Estimated by a model fitted to DFT

[ML-estimated HSE06] wurtzite beryllium oxide in P6_3mc, Ge substituting for Be adjacent to Zn substituting for Be (GeBe–ZnBe) (remark: shallow levels aren't counted): E(0/2-) - E_VBM = 7.91 eV
[estimated HSE06] w-aluminum nitride, Mg substituting for Al adjacent to P substituting for N (MgAl–PN) (remark: shallow levels aren't counted): E(0/1-) - E_VBM = 1.95 eV
[ML-HSE06] cubic yttrium oxide in Ia-3, Cl substituting for O adjacent to Cl in an interstitial position (Cl_{O}–Cl_{i}) (remark: shallow levels aren't counted): E(3+/2+) - E_VBM = 0.13 eV
[ML-HSE06] zincblende Si0.5Ge0.5, Ag substituting for Si adjacent to Sb substituting for Si (AgSi–SbSi), chemically ordered alloy (remark: shallow levels aren't counted): E(0/1-) - E_VBM = 0.56 eV